{"compound": "P2H10Cl2N2Pt", "space_group": "P4/mnc", "method": "ML-r2SCAN+rVV10", "valence-band density-of-states effective mass [m_0]": 3.5}
{"compound": "C15H15ClCsN3", "space_group": "Cmc2_1", "method": "ML-r2SCAN+rVV10", "valence-band density-of-states effective mass [m_0]": 11}
{"compound": "MgZn8Cd7Te16", "space_group": "P3_221", "method": "ML-r2SCAN", "valence-band density-of-states effective mass [m_0]": 1.3}
{"compound": "Rb4LiCrNiCl11", "space_group": "P-42_1m", "method": "ML-r2SCAN+U+rVV10", "valence-band density-of-states effective mass [m_0]": 5}
{"compound": "C5H16Cl2MgO9P2", "space_group": "P-1", "method": "ML-r2SCAN+rVV10", "valence-band density-of-states effective mass [m_0]": 13}
{"compound": "Cs2PdIBr5", "space_group": "I4mm", "method": "ML-r2SCAN+rVV10", "valence-band density-of-states effective mass [m_0]": 3.4}
{"compound": "Mn2HfSe4", "space_group": "C2/m", "method": "ML-r2SCAN+rVV10", "valence-band density-of-states effective mass [m_0]": 1.0}
{"compound": "Rb2TiHF7", "space_group": "P2_1/m", "method": "ML-r2SCAN", "valence-band density-of-states effective mass [m_0]": 25}
{"compound": "SrPa2O6", "space_group": "P-3m1", "method": "ML-r2SCAN", "valence-band density-of-states effective mass [m_0]": 4}
{"compound": "CsCaBi", "space_group": "P4/nmm", "method": "ML-r2SCAN+rVV10", "valence-band density-of-states effective mass [m_0]": 7}
{"compound": "HSe2IO8", "space_group": "P21/c", "method": "ML-r2SCAN+rVV10", "valence-band density-of-states effective mass [m_0]": 5}
{"compound": "K3Ca2H7", "space_group": "I4/mmm", "method": "ML-r2SCAN", "valence-band density-of-states effective mass [m_0]": 9}